Rough figures, taken from calculations and perturbed at random.

Checked the approximate HSE charge-state transition level (+1/0) referenced to the VBM for Ca_Al-Li_Al in AlN (remark: the host may rearrange around Ca_Al–Li_Al(+1)) and got about 0.3 eV.
Entry for Si_Ge-Y_Ge in α-quartz GeO2 (remark: Si_Ge–Y_Ge can rearrange into a lower defect; the host may rearrange around Si_Ge–Y_Ge(+1)): approximate PBE0 charge-state transition level (+1/0) referenced to the VBM = 1.78 eV.
We report the approximate HSE charge-state transition level (+1/-1) referenced to the VBM for Si_Hf-Ta_Hf in monoclinic HfO4Zr (Pc, an ordered alloy) as 4.90 eV.
Within approximate HSE, the charge-state transition level (-2/-3) referenced to the VBM for Mg on Ga's site next to a vacancy of Ga in wurtzite GaN (P63mc) (remark: Mg_Ga–v_Ga can rearrange into a lower defect) comes to 1.95 eV.
Next is Sn on Ga's site next to a vacancy of Ga in wurtzite GaN (P63mc), where approximate r²SCAN puts the charge-state transition level (-1/-2) referenced to the VBM at 1.62 eV.
If you need the charge-state transition level (+1/0) referenced to the VBM for La_Ca-Y_Ca in cubic CaF2 (Fm-3m) (remark: the host may rearrange around La_Ca–Y_Ca(0)), approximate PBE0 gives about 8.0 eV.
Note on H_i-H_i in wurtzite BeO (P6_3mc): charge-state transition level (+2/0) referenced to the VBM with approximate r²SCAN is about 3.18 eV.
Density functional theory with approximate HSE puts the charge-state transition level (-1/-3) referenced to the VBM for an O_N center in sinoite (N2OSi2) (remark: some electrons of O_N(-3) may be the host's own) at 5.6 eV.
Approximate r²SCAN charge-state transition level (+2/+1) referenced to the VBM for P_Ge-Sb_Si in zincblende GeSi (an ordered alloy) (remark: P_Ge–Sb_Si(+2) can rearrange into a lower defect): about 0.6 eV.
Question: For B on C's site next to Mg on C's site in C (Fd-3m), what is the acceptor ionization energy (0/-1) in approximate r²SCAN? Answer: about 1.85 eV.
The approximate r²SCAN number for the charge-state transition level (+1/0) referenced to the VBM of Zn_Si-C_i in Si (remark: Zn_Si–C_i(+1) can rearrange into a lower defect; Zn_Si–C_i(+1) has rearranged away from the named sites; the host may rearrange around Zn_Si–C_i(+1); Zn_Si–C_i(0) can rearrange into a lower defect; Zn_Si–C_i(0) has rearranged away from the named sites; the host may rearrange around Zn_Si–C_i(0); Zn_Si–C_i can rearrange into a lower defect) is about -0.79 eV.
For a system consisting of C_O-Ta_Zr in monoclinic O2Zr (P2_1/c) (remark: at or just beyond a band edge in HSE06), the approximate HSE charge-state transition level (-1/-2) referenced to the VBM is 5.29 eV.
When Al_Si-B_Si in 3C-CSi is treated with approximate HSE, the charge-state transition level (-1/-2) referenced to the VBM is about 0.97 eV.
Approximate HSE predicts the charge-state transition level (+3/+2) referenced to the VBM for Si_Hf-N_i in monoclinic HfO2 to be about 1.66 eV.
